Estimated by a model fitted to DFT

Formula  Theory  Remark  W_sep [J/m2]
W5Si3(100) on CoSi(100)  estimated r²SCAN+rVV10  -  2.98
Si(111) on Ca3AsN(100)  estimated r²SCAN+rVV10  -  1.35
Fm-3m ZrB12(110) on Pca21 HfO2(110)  estimated r²SCAN+rVV10  this method failed a lab check: work of separation  2.76
P213 CoSi(111) on R-3 MgPSe3(0001)  estimated r²SCAN+rVV10  this method failed a lab check: work of separation  1.66
Cmcm La3TaO7(001) on F-43m AlP(110)  estimated r²SCAN+rVV10  -  1.85
Fm-3m PtSn2(111) on P6/mmm VB2(10-11)  estimated r²SCAN+rVV10  -  1.52
Rh(001) on NaTaO3(010) (orthorhombic perovskite structure)  estimated r²SCAN+rVV10  this method failed a lab check: a work of adhesion's change between two substrates  0.89
HfO2(011) (Pbca) on hexagonal CuAlO2(11-20)  estimated r²SCAN+rVV10  -  1.75
Sr-terminated SrMoO3(001) with an Ag(111) overlayer  estimated r²SCAN+rVV10  this method has passed no lab check, and failed one on pairs that react  1.06
NiS(11-20) on cubic ZnS(110)  estimated r²SCAN+rVV10  this method failed a lab check: work of separation  1.07
Ru(10-10) on Hf(10-10)  estimated r²SCAN+rVV10  -  5.64
Sr2In2O5(100) on Ba2In2O5(100)  estimated r²SCAN+rVV10  -  4.5
NbP(103) on Hf(0001)  estimated r²SCAN+rVV10  -  4.14
P21/c SrNb2O6(010) on Cc Cu2SiSe3(010)  estimated r²SCAN+rVV10  -  0.78
Ti2AlN(0001) on Ra(110)  estimated r²SCAN+rVV10  -  1.62
LaSb(100) on Na(100)  estimated r²SCAN+rVV10  -  0.54